1. a-SiMgLaON (28.1 at.% Si, 5.1 at.% Mg, 3.3 at.% La, 57.8 at.% O and 5.7 at.% N): an ML model of a learned potential density 2.82 g/cm³
2. amorphous Si93Zr7 oxide: an ML model of a learned potential density 2.34 g/cm³
3. a-SiLaMgON (22.9 at.% Si, 9.5 at.% La, 7.1 at.% Mg, 47.2 at.% O and 13.3 at.% N): an ML model of a learned potential density 3.79 g/cm³
4. a-S-As-Ga (29 at.% As and 8 at.% Ga, balance S): an ML model of a learned potential density 2.98 g/cm³
5. amorphous aluminum silicon calcium oxide (Al₀.₃₉Si₀.₃₃Ca₀.₂₈O₁.₅₂₅): an ML model of a learned potential density 2.83 g/cm³
6. a-Se-S-Ge (27 at.% S and 18 at.% Ge, balance Se): an ML model of a learned potential density 3.41 g/cm³
7. a-Al-Ga-Y-O (cation ratio Al:Ga:Y = 42:38:20): an ML model of a learned potential density 3.97 g/cm³
8. a-Se-As-S-Ge (26 at.% As, 24 at.% S and 23 at.% Ge, balance Se): an ML model of a learned potential density 3.78 g/cm³
9. amorphous Al54As30Ti16 oxide: an ML model of a learned potential density 3.40 g/cm³
10. amorphous Sb50La27Sc23 oxide: an ML model of a learned potential density 4.96 g/cm³
11. amorphous yttrium aluminum tantalum silicon oxide (Y₀.₄₇Al₀.₃Ta₀.₁₃Si₀.₁O₁.₆₈): an ML model of a learned potential density 4.87 g/cm³
12. amorphous Sb21Ge7Te59Se13: an ML model of a learned potential density 5.67 g/cm³
13. amorphous Si51Y49 oxynitride with 21% N: an ML model of a learned potential density 4.02 g/cm³
14. amorphous silicon yttrium aluminum oxide (Si₀.₄₆Y₀.₄₂Al₀.₁₂O₁.₇₃): an ML model of a learned potential density 3.66 g/cm³
15. a-SiSrTiON (23.8 at.% Si, 16.2 at.% Sr, 1.7 at.% Ti, 40.8 at.% O and 17.5 at.% N): an ML model of a learned potential density 3.49 g/cm³
16. a-TiSiTaON (16.4 at.% Ti, 11.7 at.% Si, 5.4 at.% Ta, 60.6 at.% O and 6 at.% N): an ML model of a learned potential density 4.05 g/cm³
17. a-SiMgYTiON (15.6 at.% Si, 14.7 at.% Mg, 9.5 at.% Y, 3.5 at.% Ti, 35.7 at.% O and 21 at.% N): an ML model of a learned potential density 3.58 g/cm³
18. amorphous Si86Mg14 oxide: an ML model of a learned potential density 2.26 g/cm³
19. a-SiTaON (32.1 at.% Si, 1.7 at.% Ta, 61.5 at.% O and 4.6 at.% N): an ML model of a learned potential density 2.54 g/cm³
20. a-AlSiON (27.2 at.% Al, 13.4 at.% Si, 43.4 at.% O and 16.1 at.% N): an ML model of a learned potential density 2.85 g/cm³
21. amorphous La46Al45As9 oxide: an ML model of a learned potential density 4.75 g/cm³
22. a-Te-As-Si-Sb (23 at.% As, 18 at.% Si and 8 at.% Sb, balance Te): an ML model of a learned potential density 4.84 g/cm³
23. amorphous titanium silicon yttrium oxide (Ti₀.₄₃Si₀.₃₉Y₀.₁₈O₁.₉₁): an ML model of a learned potential density 3.59 g/cm³
24. a-S-Ge-Sb (11 at.% Ge and 10 at.% Sb, balance S): an ML model of a learned potential density 2.67 g/cm³
25. amorphous Ge11Se78Te11: an ML model of a learned potential density 4.27 g/cm³
26. a-Sb-Te-Se (36 at.% Te and 22 at.% Se, balance Sb): an ML model of a learned potential density 5.74 g/cm³
27. amorphous aluminum silicon tantalum oxide (Al₀.₅₇Si₀.₃₇Ta₀.₀₆O₁.₇₄₅): an ML model of a learned potential density 2.94 g/cm³
28. amorphous silicon scandium oxide (Si₀.₆₅Sc₀.₃₅O₁.₈₂₅): an ML model of a learned potential density 2.65 g/cm³
29. a-SiTaAlON (21.1 at.% Si, 9.3 at.% Ta, 6.7 at.% Al, 37.7 at.% O and 25.2 at.% N): an ML model of a learned potential density 4.28 g/cm³
30. amorphous silicon aluminum yttrium oxide (Si₀.₅₁Al₀.₄₅Y₀.₀₄O₁.₇₅₅): an ML model of a learned potential density 2.56 g/cm³
31. amorphous Sb7Ge5Te82Se6: an ML model of a learned potential density 5.73 g/cm³
32. a-SiSrON (33.7 at.% Si, 2.9 at.% Sr, 49.4 at.% O and 13.9 at.% N): an ML model of a learned potential density 2.63 g/cm³